BaSr2MgSi2O8 (P-3m1) by ML-HSE => predicted band gap 6.74 eV
monoclinic NiGa2S4 (nickel gallium sulfide) (C2) by ML-HSE => predicted band gap 2.23 eV